ML-r2SCAN gives Mg3Co2H12 (P-4m2) an electron band mass of 0.87 m_0.
ML-r2SCAN+rVV10 gives ordered AlGaTe1.5Se0.75S0.75 (P-1) (remark: without LO-TO splitting) a maximum zone-center phonon frequency (no LO-TO splitting) of 460 cm^-1.
ML-r2SCAN and r2SCAN+rVV10 gives KB3O3(OH)5·H2O (P-1) a total (electronic + ionic) dielectric constant of 4.82.
ML-r2SCAN with HSE06's shift predicts that a-Hf0.9B0.1O1.95 (remark: a learned potential made the glass; this method failed a lab check) has an estimated E_g (Tauc) of 5.50 eV.
ML-r2SCAN+rVV10 gives amorphous Si45P31Ta24 oxide (remark: a learned potential made the glass) a formation energy E_f of -2.75 eV atom⁻¹.
ML-r2SCAN gives Ga in Cu at 900 K a GB segregation free energy of -0.22 eV.
ML-r2SCAN+rVV10 predicts that a PbIn2Te4(210) slab (Pnma) has a valence band maximum below the vacuum level of 5.34 eV.
ML-r2SCAN gives CaPt3In2 (P6_3/mmc) an intrinsic resistivity at 300 K of 11.3 uOhm cm.
ML-GW (G₀W₀@r2SCAN) predicts that Cs5K3Tl10O9 (P2/m) has an estimated band-gap energy of 2.00 eV.
ML-r2SCAN gives amorphous Ta0.84B0.09C0.07 alloy (remark: a learned potential made the glass; the modulus is about 15% above a fully relaxed glass's) an E of 174 GPa.
ML-RPBE gives the (0001) surface of Mo2AlC (P63/mmc) a DFT (RPBE) adsorption energy for N* of -1.54 eV.
ML-r2SCAN with HSE06 band edges gives TiRh3 on Si(001), with segregated Ti (remark: this method failed a lab check) a barrier height Φ_Bn of 0.59 eV.
an ML model of the study of adsorption in HSE06 (starting from r2SCAN's structures) gives a Sc2Mn2CrGa2C2(001) slab (P4/mmm) a HSE06 ΔE_ads(O) of -1.70 eV.
ML-HSE06 predicts that BaCr2H8 (P21/c) has an estimated band-gap energy of 2.70 eV.
ML-r2SCAN+rVV10 predicts that a-Ti0.05C0.87H0.08 (2.675 g/cc) (remark: a learned potential made the glass) has a formation energy E_f of 0.50 eV atom⁻¹.
ML-r2SCAN+rVV10 on a learned potential's paths gives vacancy-mediated Ag self-diffusion in Na6Mg2AgB3Se4S6 (P2_1/c) (ion charge: 1, path: the easiest) a barrier height for migration of 0.69 eV.
ML-r2SCAN+rVV10 gives a BaGaAlO4(10-11) slab (P6_3) (from the bulk band edges) a valence band maximum below the vacuum level of 6.21 eV.
ML-r2SCAN+rVV10 with HSE06 band edges predicts that Cmc21 Ca3Ti2O7(100) on I41/a SrMoO4(001) has a valence band step from SrMoO4 to Ca3Ti2O7 of 1.39 eV.
ML-r2SCAN+rVV10 predicts that a-Zr0.54Ta0.28Si0.18O2.14 (remark: a learned potential made the glass) has a mass density (ρ) of 5.66 g cm⁻³.
ML-r2SCAN gives amorphous potassium silicon barium oxynitride (Si/(K+Si+Ba) = 0.29, Ba/(K+Si+Ba) = 0.12, N/(N+O) = 0.74) (remark: a learned potential made the glass) a DC dielectric constant of 11.4.
ML-r2SCAN with hybrid band edges gives the a-B0.8Ba0.2S1.4/GaN interface (remark: a learned potential made the glass; this method failed a lab check) a conduction band discontinuity (B0.8Ba0.2S1.4 relative to GaN) of 2.21 eV.
ML-r2SCAN+rVV10 gives C21H15NiS (P-1) an electron band mass of 5.4 m_0.
ML-r2SCAN+rVV10 with HSE06 band edges gives ML PtTe2/NiTe2 (remark: this method failed a lab check) a barrier height Φ_Bn of 0.63 eV.
ML-r2SCAN+rVV10 with HSE06 band edges gives Al(111) on ZnTiO3(0001) (ilmenite structure) a barrier height Φ_Bn of 0.95 eV.
ML-r2SCAN+rVV10 gives a KMgF3(110)/InF3(11-20) junction (remark: this method failed a lab check) a work of interfacial separation of 1.55 J m⁻².
ML-r2SCAN gives a Zr2RhMg3(110) slab (P4mm) a surface energy γ of 1.29 J m⁻².
ML-r2SCAN+rVV10 gives Be(0001) on C(0001) (graphite structure) (remark: this method failed a lab check) a work of separation (WoS) of 0.33 J m⁻².
ML-HSE06 predicts that TmYBi2 (I4_1/amd) (remark: 4f levels left out) has an estimated band-gap energy of 0.00 eV.
an ML model of the study of adsorption in HSE06 (starting from r2SCAN's structures) gives a Nb4Fe7Si(01-11) slab (P-3m1) a ΔE_ads(CO) at the HSE06 level of -2.49 eV.
ML-r2SCAN+rVV10 predicts that the (001) surface of SrNi5Sb3 (Cmcm) has a surface energy γ of 1.23 J m⁻².
ML-r2SCAN with hybrid band edges gives the a-ErLaO3/GaN interface (remark: a learned potential made the glass; this method failed a lab check; 4f levels left out) a conduction band discontinuity (ErLaO3 relative to GaN) of 1.57 eV.
ML-r2SCAN+rVV10 with HSE06 band edges predicts that the AlGa3N4(010) [wurtzite (11-20)]/Cu2CdGeTe4(110) heterojunction has a valence band step from Cu2CdGeTe4 to AlGa3N4 of -1.59 eV.